Formula; Space group; System; Method; Remark; Result
Ir(111)/BaO-terminated BaZrO₃(001); -; -; ML-r2SCAN+rVV10 with HSE06 band edges; -; electron barrier 2.52 eV
Co₄GeP₃; Pm, no. 6; (011) surface plane; ML-RPBE; -; adsorption energy of H by RPBE -0.21 eV
CaMoO4; I41/a; Fe on Mo's site; ML-r2SCAN with HSE06 band edges; further charges may be stable; transition level above valence band (0/-1) 2.05 eV
GdTi₄Fe₅; P4/m, no. 83; -; ML-DFT-r2SCAN; -; bulk modulus 97 GPa
Bi(01-12) [R-3m] deposited on Lu₂Si₂O₇(110) [C2/m]; -; -; ML-r2SCAN+rVV10 with HSE06 band edges; this method failed a lab check; electron barrier 2.66 eV
Ba₃In₄Ge₂Se₁₄; Cmc2₁, no. 36; Ge-site Zr (Zr_Ge); ML-DFT-HSE06; further charges may be stable; transition level above valence band (+1/0) 0.31 eV
Li₂ZnSnS₄; I-4, no. 82; -; ML-DFT-r2SCAN; -; electronic permittivity by r2SCAN 4.69
amorphous As32Zr38Se30; -; -; ML-r2SCAN+rVV10; a learned potential made the glass; Young's modulus 65 GPa
Mg₂ZnMoO₆; Fm-3m, no. 225; (110) surface plane; ML-DFT-r2SCAN; -; ionization potential 6.81 eV
amorphous Se-Si-Ga (7 at.% Si and 3 at.% Ga, balance Se); -; -; an ML model of a learned potential; -; density 3.91 g/cm³
amorphous Se-As-S (25 at.% As and 23 at.% S, balance Se); -; -; an ML model of a learned potential; -; density 3.73 g/cm³
amorphous scandium aluminum oxide (Sc₀.₅₅Al₀.₄₅O₁.₅); -; -; ML-DFT-r2SCAN; a learned potential made the glass; static dielectric constant 14.7
HfIr₃(110) [Pm-3m] deposited on CaO(100) [Fm-3m]; -; -; ML-r2SCAN+rVV10 with HSE06 band edges; this method failed a lab check; electron barrier 2.05 eV
Fe₅B₃; I4/mcm, no. 140; (213) surface plane; ML-DFT-r2SCAN; -; adsorption energy of N by r2SCAN -0.97 eV
BaSr₂Sn₆; P6/mmm, no. 191; -; ML-DFT-r2SCAN; -; estimated band gap 0.00 eV
SrSi₇N₁₀; Pc, no. 7; N-site S (S_N); ML-DFT-HSE06; further charges may be stable; transition level above valence band (+1/0) 4.04 eV
amorphous zirconium niobium oxide (Zr₀.₈Nb₀.₂O₂.₁); -; -; ML-r2SCAN+rVV10; a learned potential made the glass; density 5.38 g/cm³
KIn₅S₈; Cm, no. 8; (001) surface plane, from the bulk band edges; ML-DFT-HSE06; -; ionization potential 5.20 eV
BaSrMgAs2; Cmc21; Ba vacancy; ML-r2SCAN+rVV10 with HSE06 band edges; further charges may be stable; transition level above valence band (0/-1) 0.11 eV
amorphous B63Mg26Si11 oxynitride with 50% N; -; -; ML-DFT-r2SCAN; a learned potential made the glass; static dielectric constant 6.68
Na₃BP₂; P2₁/c, no. 14; P-site C (C_P); ML-DFT-HSE06; further charges may be stable; transition level above valence band (0/-1) 0.92 eV
amorphous Se-Ge-Te (21 at.% Ge and 10 at.% Te, balance Se); -; -; ML-r2SCAN+D3; a learned potential made the glass; estimated gap without tail states 1.61 eV
Zr₅O₃; I4/mmm, no. 139; -; ML-DFT-r2SCAN; -; shear modulus 88 GPa
CaAu₂Ge₂; I4/mmm, no. 139; -; ML-DFT-r2SCAN; -; mean linear thermal expansion at 300 K 18.9 ppm/K